Si25.1B10.9Ca4.4O36.9N22.6 glass was studied in ML-r²SCAN with HSE06's shift (remark: a learned potential made the glass; this method failed a lab check), where its predicted Tauc gap equals 5.3 eV.